Estimated by a model fitted to DFT

We ran estimated HSE06 on C on interstitial sites with charge +2 in ZnTe (zinc-blende) and found that its kinetic barrier to long-range diffusion is 0.91 eV.
When substitutional Sc on the Sn sublattice next to a V_O vacancy in α-SnO (P4/nmm) is calculated with ML-estimated HSE06, the energy gain upon Sc_Sn(-1) + v_O(0) → Sc_Sn–v_O(-1) is 0.04 eV.
When the 1NN complex of the Sb-on-Hf substitution with one B atom in place of a host Hf atom in HfZrO4 (Pc) (an ordered alloy) is calculated with ML-estimated HSE06, the neutral complex dissociation energy is 3.67 eV.
We ran estimated r2SCAN on W atom at an interstitial site, q = +1 in bixbyite In2O3 and found that its migration barrier is 1.5 eV.